All values below are estimates from a machine-learned model of what the named method would give, not calculations or measurements. Some random noise has been added.

Within estimated HSE06, the binding energy for a pair of adjacent defects in 4H-SiC comprising an extra F atom between lattice sites and one Pd atom in an interstitial position (remark: all defects neutral) comes to about 3.0 eV.
System: a defect pair in monoclinic HfO2 with an extra Ti atom between lattice sites next to the F interstitial (remark: all defects neutral); functional: estimated HSE06; defect-pair binding energy: 4.33 eV.
Entry for the nearest-neighbour pair of C substituting for N and substitutional F on the N site in cubic BN: estimated HSE06 defect-pair binding energy (all species neutral, positive for attraction) = 4.6 eV.
With the estimated HSE06 functional, the pair binding strength (energy by which the neutral pair lies below its separate neutral constituents) for a single N atom replacing O directly beside substitutional Au on the In site in InGaZnO4 works out to 0.8 eV.
For reference, the estimated HSE06 pair binding energy (neutral charge states, negative if unbound) for the first-neighbour pair formed by Ni at an interstitial site and substitutional P on the C site in 4H-SiC is about 0.9 eV.
For the neutral-state binding energy of a single As atom replacing S adjacent to an extra Zr atom on the monolayer in monolayer WS2, estimated HSE06 yields 2.7 eV.
For one Li atom in an interstitial position paired with C substituting for Te at nearest-neighbour distance in zinc-blende CdTe, the pair binding energy (energy of the isolated neutral defects minus that of the neutral pair) at the estimated HSE06 level of theory is about 1.8 eV.
For one La atom in place of a host Al atom and Sb on the As sublattice on neighbouring sites in AlAs, the estimated HSE06 binding energy (drop in energy from two distant neutral defects to one neutral pair) is 0.2 eV.
For the Li interstitial in the first coordination shell of Nb occupying one Al site in AlN (P63mc), we find the estimated HSE06 pair binding strength (energy by which the neutral pair lies below its separate neutral constituents) to be 0.9 eV.
